# A fitted model's guesses (not first-principles results)

Compound	Space group	Functional	Maximum plasma frequency [eV]
Li3PtZn4	Pmmm	ML-r2SCAN	7.4
Cr₄SnMo₉IrC₁₀	No. 164	ML-r2SCAN	2.9
Sr₃AuCu₂	No. 123	ML-r2SCAN	5.2
TmUSb	I4/mmm	ML-r2SCAN	2.8
ScZrP2	I41/amd	ML-r2SCAN	5.2
Sr₄SiPRuRh	No. 1	ML-r2SCAN+rVV10	3.0
Ca₂Rh₃Pt	No. 166	ML-r2SCAN	4.5
Ag₄AuSr	No. 38	ML-r2SCAN	5.9
Co3Fe4	R-3m	ML-r2SCAN	7.0
Sr2Cu4MnGe3	P-4m2	ML-r2SCAN	3.8
La₂Sr₂Pd	No. 123	ML-r2SCAN	3.0
Ca₃Y₂Mg₃Au₆	No. 176	ML-r2SCAN	3.7
Mg₈CrNi₅Sn₃Pd	No. 9	ML-r2SCAN	3.6
TiGa₁₂FeCo₂Mo₈	No. 162	ML-r2SCAN	2.8
LaGd3Se4	Cmmm	ML-r2SCAN+rVV10	4.9
In₅Ba₄Ag	No. 123	ML-r2SCAN	3.8
La₂Rh₄CuAl₃	No. 115	ML-r2SCAN	3.6
Ba₂RuSn₂	No. 12	ML-r2SCAN	2.5
CaY₃HoTl₅Pt₃	No. 160	ML-r2SCAN	3.7
LaSi₁₀Ni₁₂HgRh₁₂	No. 71	ML-r2SCAN	2.8
Te₁₄As₇P₇Pt₁₅Au₃	No. 8	ML-r2SCAN	3.3
Co₂MnPdTi₆	No. 146	ML-r2SCAN	2.3
PdCuPt	No. 107	ML-r2SCAN	6.7
SmPt3Si	P4mm	ML-r2SCAN	5.1